Machine-learning estimates, not calculations

cubic LaRh2(100) deposited on trigonal Si3N4(10-10)
functional: ML-predicted r2SCAN+rVV10
remark: this method failed a lab check: work of separation
ideal work of separation: 3.2 J m-2

fcc Pt(100) deposited on hexagonal ScAl3C3(0001)
functional: ML-predicted r2SCAN+rVV10
remark: this method failed a lab check: work of separation
ideal work of separation: 3.2 J m-2

hexagonal Sr(0001) deposited on hcp Os(10-10)
functional: ML-predicted r2SCAN+rVV10
ideal work of separation: 2.8 J m-2

cubic Ir(111) deposited on ilmenite-type CaSnO3(0001)
functional: ML-predicted r2SCAN+rVV10
remark: this method failed a lab check: work of separation
ideal work of separation: 0.7 J m-2

Pb(001)/Y2Si2O7(110) interface
functional: ML-predicted r2SCAN+rVV10
remark: this method failed a lab check: a work of adhesion's change between two substrates
ideal work of separation: 0.5 J m-2

Td-WTe2(001) deposited on spinel ZnAl2S4(111)
functional: ML-predicted r2SCAN+rVV10
remark: this method failed a lab check: work of separation
ideal work of separation: 0.7 J m-2

F-43m AlP(110) on F-43m GaAs(100)
functional: ML-predicted r2SCAN+rVV10
ideal work of separation: 1.3 J m-2

cubic YbHg(100) deposited on orthorhombic PdSi(011)
functional: ML-predicted r2SCAN+rVV10
ideal work of separation: 2.8 J m-2